Pm-3m TbMg(100) on R-3c Ga2O3(0001) / ML-r2SCAN+rVV10 with HSE06 band edges (remark: this method failed a lab check; 4f levels left out) / electron barrier 0.13 eV
AgCd₂Te₄Tl(010) surface [No. 8] / ML-r2SCAN+rVV10 / surface energy 0.34 J/m²
In₀.₁₈₇₅Ga₀.₈₁₂₅Sb/Zn₀.₁₈₇₅Cd₀.₈₁₂₅Se heterostructure (substrate: Zn₀.₈₇₅Mg₀.₁₂₅Te(001)) / ML-HSE06+SOC (remark: this method failed a lab check) / hole barrier from the first layer into the second 1.45 eV
amorphous Ni-N-Ti (33 at.% N and 4 at.% Ti, balance Ni) / ML-r2SCAN (remark: a learned potential made the glass) / density 6.83 g/cm³